Surrogate-model predictions

At the ML-estimated r²SCAN+rVV10 level, P-6m2 TaN(11-20) on F-43m ZnSe(110) (remark: this method failed a lab check: work of separation) shows a work of separation (WoS) of 1.52 J/m2.
At the ML-estimated r²SCAN+rVV10 level, an orthorhombic ZnAs(100)/hexagonal CdSe(11-20) junction shows a work of separation (WoS) of 0.64 J/m2.